Calculated results with some random noise added

- ferroelectric orthorhombic HfO2, N_O–Sc_Hf center: approximate hybrid DFT (HSE06) E(0/2−) - E_VBM 1.69 eV